Machine-learning estimates, not calculations

R-3m KHoS2 (0001) with a Cmcm Pd3Te2 (021) overlayer | surrogate r2SCAN+rVV10 (remark: this method failed a lab check: work of separation) | work of separation: 0.41 J/m^2
P63mc ZnO (11-20) with a Pm-3m HoTl (110) overlayer | surrogate r2SCAN+rVV10 (remark: this method failed a lab check: work of separation) | work of separation: 2.23 J/m^2
I4/mmm Sr2ZnN2 (001) with a Pnma Co2Si (001) overlayer | surrogate r2SCAN+rVV10 (remark: this method failed a lab check: work of separation) | work of separation: 2.1 J/m^2
Pnma IrGe(011) on Fm-3m RbF(100) | surrogate r2SCAN+rVV10 (remark: this method failed a lab check: work of separation) | work of separation: 0.51 J/m^2
I4/mcm RbN3(001) on F-43m BP(100) | surrogate r2SCAN+rVV10 | work of separation: 1.26 J/m^2
P63/m Sr3GaN3 (0001) with a Pm-3n Nb3Sn (111) overlayer | surrogate r2SCAN+rVV10 (remark: this method failed a lab check: work of separation) | work of separation: 3.43 J/m^2
P4mm PbTiO3 (210) with a R-3m HgIn (01-12) overlayer | surrogate r2SCAN+rVV10 (remark: this method failed a lab check: work of separation) | work of separation: 0.86 J/m^2
R-3m CuCrO2 (1-102) with a Pnma LaYO3 (100) overlayer | surrogate r2SCAN+rVV10 | work of separation: 1.82 J/m^2